Machine-learning estimates for known or invented materials (not simulated directly):

Fm-3m VN(100) on I41/amd BaCu2O2(112) was studied in ML-r2SCAN+rVV10 with HSE06 band edges (remark: this method failed a lab check), where its n-type SBH equals 0.72 eV.
cubic ZrOS(110) contacted by tetragonal NbAs(101) was studied in ML-r2SCAN+rVV10 with HSE06 band edges (remark: this method failed a lab check), where its n-type SBH equals 0.89 eV.
cubic BAs(111)A contacted by hexagonal SrPd5(0001), fit 3 was studied in ML-r2SCAN+rVV10 with HSE06 band edges (remark: this method failed a lab check), where its n-type SBH equals 1.30 eV.
rhombohedral InGaZnO4(11-20) contacted by rutile-type IrO2(100) was studied in ML-r2SCAN+rVV10 with HSE06 band edges (remark: this method failed a lab check), where its n-type SBH equals 0.66 eV.
Within ML-r2SCAN+rVV10 with HSE06 band edges, tetragonal SmSF(001) contacted by delafossite PtCoO2(0001) (remark: this method failed a lab check; 4f levels left out) is found to have an n-type SBH of 0.04 eV.
hexagonal BeO(0001)A contacted by cubic Cu3Au(111) was studied in ML-r2SCAN+rVV10 with HSE06 band edges (remark: this method failed a lab check), where its n-type SBH equals 5.20 eV.
orthorhombic Ag2O3(010) contacted by hexagonal close-packed Os(10-10) was studied in ML-r2SCAN+rVV10 with HSE06 band edges (remark: this method failed a lab check), where its n-type SBH equals 0.32 eV.
orthorhombic MgB4(100) contacted by tetragonal BaNb4O6(100) was studied in ML-r2SCAN+rVV10 with HSE06 band edges (remark: this method failed a lab check), where its n-type SBH equals 0.97 eV.
Within ML-r2SCAN+rVV10 with HSE06 band edges, Pm-3m TbHg(100) on Pm-3m Ca3PN(110) (remark: this method failed a lab check; 4f levels left out) is found to have an n-type SBH of 0.66 eV.
cubic SnF3(100) contacted by tetragonal WSi2(001) was studied in ML-r2SCAN+rVV10 with HSE06 band edges (remark: this method failed a lab check), where its n-type SBH equals 1.06 eV.
Within ML-r2SCAN+rVV10 with HSE06 band edges, t-HfO2(100) contacted by hexagonal NbN(10-10) (remark: this method failed a lab check) is found to have an n-type SBH of 3.24 eV.
Within ML-r2SCAN+rVV10 with HSE06 band edges, trigonal CaIr2P2(10-10) contacted by orthorhombic CuTe(001) (remark: this method failed a lab check) is found to have an n-type SBH of 0.52 eV.